Estimates for ideal, clean interfaces

According to surrogate r²SCAN+rVV10, P63/mmc Zr(0001) on P63/mmc K3P(0001) (remark: this method failed a lab check: work of separation) has a work of separation of 0.79 J/m².
At the surrogate r²SCAN+rVV10 level, FeP2 (010) (Pnnm) on top of NaBiO3 (0001) (R-3) shows a work of separation of 0.28 J/m².
At the surrogate r²SCAN+rVV10 level, R-3m PtTe(0001) on Pnma Ca3SiO(110) (remark: this method failed a lab check: work of separation) shows a work of separation of 1.36 J/m².
At the surrogate r²SCAN+rVV10 level, KMgH3 (100) (Pm-3m) on top of ZnGa2Se4 (001) (I-4) shows a work of separation of 1.3 J/m².
At the surrogate r²SCAN+rVV10 level, BiI3 (01-12) (R-3) on top of GaN (110) (F-43m) shows a work of separation of 0.54 J/m².
According to surrogate r²SCAN+rVV10, TiSi2 (001) (Cmcm) on top of CdBr2 (0001) (P63mc) (remark: this method failed a lab check: work of separation) has a work of separation of 0.3 J/m².
According to surrogate r²SCAN+rVV10, P-6m2 MoC(10-10) on Pm-3m FeNi3(110) has a work of separation of 4.43 J/m².
According to surrogate r²SCAN+rVV10, I4/mmm Y2BiO2(001) on P63/mmc Mg(0001) has a work of separation of 1.66 J/m².
At the surrogate r²SCAN+rVV10 level, BaAgSb (10-10) (P63/mmc) on top of Li2Se (110) (Fm-3m) shows a work of separation of 0.44 J/m².
At the surrogate r²SCAN+rVV10 level, NiAl (110) in contact with LiCl (001) (remark: this method failed a lab check: a work of adhesion's change between two substrates) shows a work of separation of 0.27 J/m².
At the surrogate r²SCAN+rVV10 level, P4/nmm PaAs2(001) on Ia-3 Mg3P2(100) (remark: this method failed a lab check: work of separation) shows a work of separation of 0.98 J/m².
According to surrogate r²SCAN+rVV10, CsN3 (100) (I4/mcm) on top of CdCl2 (0001) (R-3m) has a work of separation of 0.2 J/m².
According to surrogate r²SCAN+rVV10, I41md TaAs(103) on I4/mmm Ba2ZrS4(110) (remark: this method failed a lab check: work of separation) has a work of separation of 0.78 J/m².
According to surrogate r²SCAN+rVV10, Ni (001) in contact with rutile-structured TiO2 (100) (remark: this method failed a lab check: a work of adhesion's change between two substrates) has a work of separation of 1.46 J/m².
At the surrogate r²SCAN+rVV10 level, Ge (110) (Fd-3m) on top of BiScO3 (010) (Cc) shows a work of separation of 1.35 J/m².
At the surrogate r²SCAN+rVV10 level, Yb (110) (Fm-3m) on top of YSi2 (103) (I41/amd) shows a work of separation of 1.86 J/m².
According to surrogate r²SCAN+rVV10, Ti2N (110) (P42/mnm) on top of Ba2ZrO4 (110) (I4/mmm) (remark: this method failed a lab check: work of separation) has a work of separation of 1.88 J/m².
At the surrogate r²SCAN+rVV10 level, P63/mmc Nb2AlC(10-10) on I-42d AgAlTe2(101) (remark: this method failed a lab check: work of separation) shows a work of separation of 1.03 J/m².
At the surrogate r²SCAN+rVV10 level, ZnS (110) (F-43m) on top of KH (100) (Fm-3m) shows a work of separation of 0.42 J/m².
At the surrogate r²SCAN+rVV10 level, Pb(111) on ThO2(110) (fluorite structure) (remark: this method failed a lab check: a work of adhesion's change between two substrates) shows a work of separation of 0.58 J/m².
At the surrogate r²SCAN+rVV10 level, PtS (110) (P42/mmc) on top of BaMg2P2 (0001) (P-3m1) shows a work of separation of 1.91 J/m².
According to surrogate r²SCAN+rVV10, Ru (0001) (P63/mmc) on top of YSi2 (10-11) (P6/mmm) has a work of separation of 3.7 J/m².
At the surrogate r²SCAN+rVV10 level, Pb (001) in contact with CaO (001) (remark: this method failed a lab check: a work of adhesion's change between two substrates) shows a work of separation of 0.43 J/m².
According to surrogate r²SCAN+rVV10, TbHg (111) (Pm-3m) on top of TiW (100) (Fd-3m) [bcc (100)] has a work of separation of 2.95 J/m².